Calculated results with some random noise added

Compound, Symmetry, Case, Method, Transition level above valence band (-1/-2) [eV]
polar orthorhombic HfO2, "Pca21, orthorhombic", complex formed by Y replacing Hf and Ti replacing Hf (YHf–TiHf), approximate hybrid DFT (HSE06), 3.95